formula & space group & system & functional & remark & VBM depth below vacuum [eV] \\
\hline
BeSiP$_{2}$(120) surface & #33 & from the bulk band edges & ML-DFT-HSE06 & - & 5.93 \\
Sc$_{2}$SnTe$_{4}$(011) surface & #66 & from the bulk band edges & ML-DFT-HSE06 & - & 5.06 \\
orthorhombic LiZrO₃·3H₂O (110) surface & Cmcm, No. 63 & from the bulk band edges & ML-DFT-HSE06 & - & 6.97 \\
Ga$_{2}$SbP(102) surface & #122 & from the bulk band edges & ML-DFT-HSE06 & - & 5.13 \\
CuV2O4 & C2/c & (10-1) surface, from the bulk band edges & ML-r²SCAN+U & - & 4.73 \\
BaMgP$_{3}$O$_{2}$N$_{5}$(10$\bar{2}$) surface & #14 & from the bulk band edges & ML-DFT-HSE06 & - & 5.72 \\
Bi2(SO4)3 & C2/c & (20-1) surface, from the bulk band edges & ML-DFT-r2SCAN & - & 8.51 \\
CrSb(AsO$_{4}$)$_{2}$(10$\bar{1}$) surface & #11 & from the bulk band edges & ML-DFT-HSE06 & - & 7.70 \\
ZnP(001) surface & #61 & from the bulk band edges & ML-DFT-HSE06 & - & 4.97 \\
C$_{7}$H$_{13}$BF$_{3}$N(100) surface & #11 & from the bulk band edges & ML-DFT-HSE06 & - & 7.13 \\
SnSe2S6 & C2/m & (11-2) surface, from the bulk band edges & ML-r²SCAN+rVV10 & - & 5.98 \\
NiWSe$_{2}$Cl$_{2}$(01$\bar{1}$2) surface & #156 & from the bulk band edges & ML-r²SCAN+rVV10 & - & 5.51 \\
CaZrGe$_{2}$O$_{7}$(100) surface & #5 & from the bulk band edges & ML-DFT-r2SCAN & - & 8.52 \\
cubic antiperovskite Ba$_{3}$AsN(100) surface & - & from the bulk band edges & ML-DFT-HSE06 & - & 2.21 \\
SrTeC2SN2 & P21 & (100) surface, from the bulk band edges & ML-DFT-r2SCAN & - & 6.01 \\
CaMg$_{7}$Cl$_{16}$(100) surface & #64 & from the bulk band edges & ML-DFT-r2SCAN & - & 8.29 \\
KNd$_{3}$MnO$_{6}$(10$\bar{1}$1) surface & #167 & from the bulk band edges & ML-DFT-r2SCAN & 4f levels left out & 3.23 \\
Ba$_{2}$ZnS$_{3}$(010) surface & #9 & from the bulk band edges & ML-DFT-HSE06 & - & 4.63 \\
Sr$_{7}$Zr(BO$_{3}$)$_{6}$(21$\bar{3}$1) surface & #148 & from the bulk band edges & ML-DFT-r2SCAN & - & 5.94 \\
ScTiSbO6 & P-31c & (11-20) surface, from the bulk band edges & ML-DFT-HSE06 & - & 8.54 \\
Ba2BiV3O11 & P21/c & (010) surface, from the bulk band edges & ML-DFT-HSE06 & - & 7.48 \\
InYN$_{2}$(101) surface & #122 & from the bulk band edges & ML-DFT-HSE06 & - & 4.37 \\
InAl$_{4}$S$_{7}$(010) surface & #31 & from the bulk band edges & ML-r²SCAN+rVV10 & - & 6.21 \\
CsEuI$_{3}$(100) surface & #42 & from the bulk band edges & ML-DFT-HSE06 & - & 4.85 \\
SrCuP2O7 & P-1 & (122) surface, from the bulk band edges & ML-DFT-HSE06 & - & 8.15 \\
Na$_{2}$NiTiO$_{4}$(010) surface & #57 & from the bulk band edges & ML-DFT-HSE06 & - & 4.69 \\
BaMg$_{2}$As$_{2}$(10$\bar{1}$1) surface & #164 & from the bulk band edges & ML-DFT-HSE06 & - & 3.90 \\
CrNbF$_{6}$(116) surface & #139 & from the bulk band edges & ML-DFT-HSE06 & - & 5.47 \\
orthorhombic Sr₄TiSnGe₄O₁₆ (110) surface & Pnma, No. 62 & from the bulk band edges & ML-DFT-HSE06 & - & 7.50 \\
Te$_{3}$P$_{4}$(010) surface & #43 & from the bulk band edges & ML-r²SCAN+rVV10 & - & 5.00 \\
Ra$_{2}$PbThO$_{6}$(10$\bar{1}$1) surface & #148 & from the bulk band edges & ML-r²SCAN+rVV10 & - & 4.49 \\
NaAl$_{3}$O$_{8}$(31$\bar{1}$) surface & #12 & from the bulk band edges & ML-DFT-HSE06 & - & 7.37 \\